# Predictions of a model fitted to DFT (not simulated directly)

When the interface of PbHf0.25Ge0.75O3 with KTaO3, strained to KSbO3 (001) is calculated with an ML model of a dielectric-dependent hybrid+SOC (remark: this method failed a lab check), the hole barrier from the first layer into the second is 0.93 eV.